A fitted model's guesses for real and hypothetical materials (not simulated directly).

Within ML-DFT-r2SCAN, Zr2CoCu (Amm2) is found to have a minimum plasma energy ħω_p of 2.25 eV. La8Ag2Ga (C2/m) was studied in ML-DFT-r2SCAN, where its minimum plasma energy ħω_p equals 2.10 eV. Cu5Si5Ga2 (R-3m, rhombohedral) was studied in ML-DFT-r2SCAN, where its minimum plasma energy ħω_p equals 4.43 eV. Within ML-DFT-r2SCAN, LaHfZr3Ti3Ni8 (I4/mmm) is found to have a minimum plasma energy ħω_p of 2.09 eV. ScPt3Al2 (P4/mmm) was studied in ML-DFT-r2SCAN, where its minimum plasma energy ħω_p equals 4.56 eV. Y4Cu3Ni2Pd10 (C2/m, monoclinic) was studied in ML-DFT-r2SCAN, where its minimum plasma energy ħω_p equals 2.61 eV. BaSr3Mn (Pmmm, orthorhombic) was studied in ML-r²SCAN+rVV10, where its minimum plasma energy ħω_p equals 1.18 eV. Sr3Al4Sb4 (Immm, orthorhombic) was studied in ML-r²SCAN+rVV10, where its minimum plasma energy ħω_p equals 1.45 eV. Within ML-DFT-r2SCAN, Ca9Y2Si19 (P-3) is found to have a minimum plasma energy ħω_p of 1.46 eV. Ba3Mg3CuSi6Ag2 (P-3, trigonal) was studied in ML-DFT-r2SCAN, where its minimum plasma energy ħω_p equals 1.39 eV. MnHf2S4 (C2/m, monoclinic) was studied in ML-DFT-r2SCAN, where its minimum plasma energy ħω_p equals 1.50 eV. Sc6Si2BiSe3 (C2/m, monoclinic) was studied in ML-DFT-r2SCAN, where its minimum plasma energy ħω_p equals 2.71 eV. SrCo4Ga8 (I4/mmm, tetragonal) was studied in ML-DFT-r2SCAN, where its minimum plasma energy ħω_p equals 2.94 eV. Within ML-DFT-r2SCAN, Sr2TaLa3Ge4 (P4/mmm) is found to have a minimum plasma energy ħω_p of 0.92 eV. Within ML-DFT-r2SCAN, LaCd3 (P63/mmc, hexagonal) is found to have a minimum plasma energy ħω_p of 3.51 eV. Sr3Zn (Immm, orthorhombic) was studied in ML-DFT-r2SCAN, where its minimum plasma energy ħω_p equals 2.80 eV. Within ML-r²SCAN+rVV10, Cs10Na5B2H3 (P21, monoclinic) is found to have a minimum plasma energy ħω_p of 0.65 eV. Ti4TaMo (C2/m, monoclinic) was studied in ML-DFT-r2SCAN, where its minimum plasma energy ħω_p equals 2.90 eV. Within ML-DFT-r2SCAN, Ba3Ca2 (P21/m, monoclinic) is found to have a minimum plasma energy ħω_p of 0.82 eV. Fe3Al4 (I4/mmm, tetragonal) was studied in ML-DFT-r2SCAN, where its minimum plasma energy ħω_p equals 2.06 eV. CaMg9Cu3 (C2/m, monoclinic) was studied in ML-DFT-r2SCAN, where its minimum plasma energy ħω_p equals 4.83 eV. Fr10PdF19 (P2/c, monoclinic) was studied in ML-DFT-r2SCAN, where its minimum plasma energy ħω_p equals 0.04 eV. Within ML-DFT-r2SCAN, TaCoGa2 (P21/c) is found to have a minimum plasma energy ħω_p of 1.33 eV. Within ML-DFT-r2SCAN, YPt2Al2 (I4/mmm) is found to have a minimum plasma energy ħω_p of 4.95 eV. Within ML-DFT-r2SCAN, Ti3Fe4Ge4 (C2/m) is found to have a minimum plasma energy ħω_p of 1.40 eV. Ra3Ge3ScTe8 (P4/mmm, tetragonal) was studied in ML-r²SCAN+rVV10, where its minimum plasma energy ħω_p equals 0.93 eV. Within ML-r²SCAN+rVV10, CaLa2MgN (P4/mmm, tetragonal) is found to have a minimum plasma energy ħω_p of 3.06 eV. Within ML-DFT-r2SCAN, SrCaPt5Fe2 (P4/mmm, tetragonal) is found to have a minimum plasma energy ħω_p of 2.68 eV. NiPdHO6 (P42nm, tetragonal) was studied in ML-r²SCAN+U, where its minimum plasma energy ħω_p equals 0.76 eV. Within ML-DFT-r2SCAN, LuRhBC (P4/nmm) is found to have a minimum plasma energy ħω_p of 3.43 eV. Within ML-DFT-r2SCAN, FeCo3Sb4 (Pm, monoclinic) is found to have a minimum plasma energy ħω_p of 1.80 eV. Lu2Sc2Sn2O (I4/mmm, tetragonal) was studied in ML-DFT-r2SCAN, where its minimum plasma energy ħω_p equals 2.16 eV.